Machine-learning estimates, not calculations

estimated r2SCAN+rVV10 predicts that Pm-3m VRh3(100) on Fd-3m Si(100) (remark: this method failed a lab check: work of separation) has a work of separation of 5.4 J/m^2.
estimated r2SCAN+rVV10 predicts that the Cu3Au(111)–C40-type vanadium disilicide (0001) interface (remark: this method has passed no lab check, and failed one on pairs that react) has a work of separation of 3.13 J/m^2.
estimated r2SCAN+rVV10 predicts that I-43d Sc4C3(110) on P21/m ZrS3(001) has a work of separation of 2.25 J/m^2.
estimated r2SCAN+rVV10 gives a trinickel phosphide (110)/V2B3(111) junction a work of separation of 3.64 J/m^2.
estimated r2SCAN+rVV10 predicts that a BiAlO3(11-20)/cubic lanthanum aluminate (110) junction has a work of separation of 3.69 J/m^2.
estimated r2SCAN+rVV10 predicts that a silver bromide (111)/lanthanum oxyfluoride (101) junction has a work of separation of 0.63 J/m^2.
estimated r2SCAN+rVV10 gives Pm-3m NbO(100) on I4/m Ba2CaWO6(001) (remark: this method failed a lab check: work of separation) a work of separation of 3.91 J/m^2.
estimated r2SCAN+rVV10 predicts that Li(110) on YF3(111) (β-YF3 structure) (remark: this method failed a lab check: a work of adhesion's change between two substrates) has a work of separation of 1.04 J/m^2.
estimated r2SCAN+rVV10 predicts that a LuMg(111)/TiIr3(100) junction has a work of separation of 4.6 J/m^2.
estimated r2SCAN+rVV10 gives R-3m Bi(0001) on I4/mcm TlInSe2(100) (remark: this method failed a lab check: work of separation) a work of separation of 0.29 J/m^2.
estimated r2SCAN+rVV10 gives a hafnium ditelluride (0001)/Nb21S8(110) junction a work of separation of 1.6 J/m^2.
estimated r2SCAN+rVV10 gives a zirconium dihydride (112)/Ti3AlN(100) junction a work of separation of 2.28 J/m^2.
estimated r2SCAN+rVV10 predicts that a CoSn(10-10)/cobalt aluminide (110) junction has a work of separation of 3.11 J/m^2.
estimated r2SCAN+rVV10 predicts that the calcium(111)–wolframite-type magnesium tungstate (−111) interface (remark: this method failed a lab check: a work of adhesion's change between two substrates) has a work of separation of 1.74 J/m^2.
estimated r2SCAN+rVV10 predicts that a cubic zinc sulfide (110)/cubic copper(I) iodide (110) junction has a work of separation of 0.19 J/m^2.
estimated r2SCAN+rVV10 predicts that C2/c LiTa3O8(110) on P-3m1 Ba5Nb4O15(0001) has a work of separation of 0.49 J/m^2.
estimated r2SCAN+rVV10 predicts that a TmTl(110)/gold(111) junction has a work of separation of 2.61 J/m^2.
estimated r2SCAN+rVV10 predicts that the zinc(0001)–MoSi-ended A15-type trimolybdenum silicide (001) interface (remark: this method has passed no lab check, and failed one on pairs that react) has a work of separation of 2.53 J/m^2.
estimated r2SCAN+rVV10 gives a strontium chloride (110)/strontium carbonate (101) junction a work of separation of 0.57 J/m^2.
estimated r2SCAN+rVV10 predicts that a thulium(0001)/Y4C5(010) junction has a work of separation of 2.99 J/m^2.
estimated r2SCAN+rVV10 predicts that a ZrPtGe(001)/germanium(110) junction (remark: this method failed a lab check: work of separation) has a work of separation of 2.29 J/m^2.
estimated r2SCAN+rVV10 predicts that the AgMg(110)–rock salt-type tantalum carbide (001) interface (remark: this method has passed no lab check, and failed one on pairs that react) has a work of separation of 1.57 J/m^2.
estimated r2SCAN+rVV10 gives Fm-3m Pb(100) on Pm-3m HoTl(111) a work of separation of 1.48 J/m^2.
estimated r2SCAN+rVV10 predicts that a Pd3Sn(111)/bismuth niobate (010) junction (remark: this method failed a lab check: work of separation) has a work of separation of 0.78 J/m^2.